Estimates, from a fitted model

The standard ML-estimated forbidden gap of MgSc₂S₁.₇₄Se₂.₂₆ is 2.08 eV.